Estimates from a network trained on simulations for materials that may not exist (not calculations)

Calculations on Tl(0001) deposited on La-terminated X1 oxyorthosilicate-structured La$_2$SiO$_5$(010) with ML-r²SCAN+rVV10 (remark: this method failed a lab check) yield a W$_{sep}$ of 0.51 J m⁻².
Calculations on Au(001) on Y2Si2O7(110) (thortveitite structure) with ML-r²SCAN+rVV10 (remark: this method failed a lab check) yield a W$_{sep}$ of 0.77 J m⁻².